formula; symmetry; system; method; remark; ionization energy [eV]
ZnNiAl4O8; F-43m; (110) face; ML-r2SCAN+U; -; 5.86
Ag2HgSiS4; Pna2_1; (100) face; ML-r2SCAN; -; 5.88
CuBe2BS4; Pmn2_1; (010) face; ML-r2SCAN; -; 5.81
CsNd2NbO6; P2_1/c; (011) face; ML-r2SCAN; 4f levels left out; 4.09
SrCaBe4N4; P-3m1; (0001) face; ML-r2SCAN; -; 2.42
Zn2SnO4; Pbam; (010) face; ML-r2SCAN; -; 6.58
Ba6Ac2Al4O15; P2/c; (10-1) face; ML-r2SCAN; -; 3.90
AcSmSe3; Pnma; (013) surface; ML-r2SCAN+rVV10; 4f levels left out; 5.38
SbGe2O7; Fdd2; (010) face; ML-r2SCAN; -; 8.38
CaGa2As2O7; R32; (0001) face; ML-r2SCAN; -; 5.12
Co2O3; C2/m; (11-1) face; ML-r2SCAN+U+rVV10; -; 6.47
Ca3NBr3; P2_1/m; (001) face; ML-r2SCAN; -; 5.74